Estimates, from a fitted model

# ML-estimated bandgap [electron-volts]; ML-estimated mean atomic volume [Å³]; ML-estimated Debye θ [K]; ML-estimated enthalpy of formation [eV/at.]
Cu2CoSnTe4, 0.70 27.0 207 -0.18
BaCs2H4, 4.1 26.7 161 -0.42
ScIO4, 4.1 14.16 318 -1.85
Sc2Lu2SrTe7, 0.76 30.4 198 -1.52
ZnCa2P2 (Cmc21, #36), 1.9 22.3 405 -1.09
PtI, 1.1 26.6 128 -0.12
TbH2NO5, 4.6 10.07 361 -1.57
Cd2.85Pb0.15LaScS6, 2.2 22.7 258 -1.45